These calculated values have been blurred a little, so none is exact

approximate DFT (r2SCAN) predicts that diffusion of interstitial vanadium in CaF2 in Fm-3m (fluorite-type, q = +2, unpaired electrons: 3) (remark: r2SCAN's barrier changed by -0.35 eV from the smaller supercell to the larger, so it may not be converged in the cell's size) has a migration barrier for 3D diffusion of 2.24 eV.

approximate hybrid DFT (HSE06) predicts that a Si-site vacancy (V_Si) in zircon-type HfSiO4 (remark: v_Si(0) can rearrange into a lower defect; v_Si can rearrange into a lower defect) has an E(0/−1) - E_VBM of 2.54 eV.

approximate hybrid DFT (HSE06) predicts that Si-site P (P_Si) in β-Si3N4 has an E(+1/−1) - E_VBM of 3.54 eV.

approximate hybrid DFT (HSE06) gives Zn-site Cu complexed with Zn-site Li (Cu_Zn–Li_Zn) in zincite (ZnO) (remark: Li_Zn probably holds its hole too weakly here) a pairing energy (positive if bound) for Cu_Zn^{•} + Li_Zn′ -> (Cu_Zn-Li_Zn)^{×} of 0.37 eV.

approximate hybrid DFT (HSE06) predicts that Sb migration by the interstitial mechanism in HfZrO4 in Pc (ordered ferroelectric, charge +5) (remark: The r2SCAN search in the smaller supercell gave a path whose top lies 0.3 eV above this path's highest saddle in that same cell; In r2SCAN the search met a form with two or more host atoms on other elements' sites, 2.4 eV under the path's top) has a migration energy in the (0 1 0) plane of 2.64 eV.

approximate hybrid DFT (HSE06) predicts that Si-site B complexed with an O interstitial (B_Si–O_i) in 4H-SiC (remark: B_Si–O_i can rearrange into a lower defect) has an E(0/−1) - E_VBM of 1.03 eV.

approximate DFT (r2SCAN) predicts that diffusion of interstitial Zn in ZrO2 in P2_1/c (monoclinic, q = +2) has a migration energy in the (1 0 0) plane of 1.8 eV.

approximate hybrid DFT (HSE06) predicts that Ga-site Zn complexed with an As-site vacancy (Zn_Ga–V_As) in CuAu-type In0.5Ga0.5As (an ordered alloy) has a pairing energy (positive if bound) for neutral defects of 1.52 eV.

approximate hybrid DFT (HSE06) gives Ga-site Zn complexed with a F interstitial (Zn_Ga–F_i) in wurtzite GaN in P6_3mc (remark: Zn_Ga–F_i(+1) can rearrange into a lower defect; Zn_Ga–F_i can rearrange into a lower defect; F_i can rearrange into a lower defect) a pairing energy (positive if bound) for Zn_Ga^{×} + F_i^{•} -> (Zn_Ga-F_i)^{•} of -0.06 eV.

approximate hybrid DFT (HSE06) predicts that Ge-site Al complexed with an O-site vacancy (Al_Ge–V_O) in quartz-type GeO2 has an E(0/−1) - E_VBM of 3.38 eV.

approximate DFT (r2SCAN) predicts that diffusion of interstitial Sn in In2O3 in Ia-3 (bixbyite, q = +4) (remark: In r2SCAN a form with the displaced host atom further from the guest, or the host further rearranged, lies up to 0.9 eV below the lowest compact form; The r2SCAN search in 320 sites also met a path whose top is at only about 1.4 eV; The lowest form's or the saddle's largest moves, in the smaller cell and then in HSE06, add up to over 0.8 Å, so HSE06's value is less sure) has a migration barrier for 3D diffusion of 1.55 eV.

approximate hybrid DFT (HSE06) gives Al-site Ge complexed with an O-site vacancy (Ge_Al–V_O) in alpha-Al2O3 (remark: Ge_Al–v_O can rearrange into a lower defect) an E(+1/0) - E_VBM of 5.7 eV.

approximate DFT (r2SCAN) predicts that Ti migration by the interstitial mechanism in HfO2 in P21/c (monoclinic, charge +4) has a migration energy (Em) parallel to [1 0 1] of 2.21 eV.

approximate hybrid DFT (HSE06) gives O-site C complexed with a F interstitial (C_O–F_i) in quartz (SiO2) in P3_221 (remark: C_O–F_i can rearrange into a lower defect) an E(+1/0) - E_VBM of 2.77 eV.

approximate hybrid DFT (HSE06) gives O-site C complexed with Ga-site Ge (C_O–Ge_Ga) in monoclinic Ga2O3 a pairing energy (positive if bound) for Fermi level at the conduction band minimum of 2.2 eV.

approximate DFT (r2SCAN) gives migration of the Mg_Sc–V_Sc pair in Sc2O3 in Ia-3 (bixbyite, q = -4) (remark: The guest and the vacancy have formal charges of one sign, so they may repel, and be kept together only by the definition) a migration barrier for 3D diffusion of 2.49 eV.